Estimates for ideal, clean interfaces

V₅Si₃(100) deposited on Co₂Si(001) was studied in estimated r2SCAN+rVV10, where its ideal work of separation (W_sep) equals 4.63 J m-2. Within estimated r2SCAN+rVV10, Y₂C(10-14) deposited on Ba₄As₂O(001) (remark: this method failed a lab check: work of separation) is found to have an ideal work of separation (W_sep) of 0.77 J m-2. TaN(10-10) [P-6m2] deposited on BaMoO₃(100) was studied in estimated r2SCAN+rVV10, where its ideal work of separation (W_sep) equals 2.25 J m-2. Within estimated r2SCAN+rVV10, SrPd₅(10-10) deposited on Ni₃N(0001) is found to have an ideal work of separation (W_sep) of 3.8 J m-2. LaCuOSe(100) deposited on RbDyS₂(10-14) was studied in estimated r2SCAN+rVV10, where its ideal work of separation (W_sep) equals 1.07 J m-2. Within estimated r2SCAN+rVV10, PtSb(10-10) deposited on LaInO₃(100) (remark: this method failed a lab check: work of separation) is found to have an ideal work of separation (W_sep) of 0.76 J m-2. P63/mmc Ti3Al(10-10) on Fm-3m LaTe(100) was studied in estimated r2SCAN+rVV10, where its ideal work of separation (W_sep) equals 2.15 J m-2. TiPtSn(110) deposited on MgGeAs₂(100) was studied in estimated r2SCAN+rVV10, where its ideal work of separation (W_sep) equals 1.68 J m-2.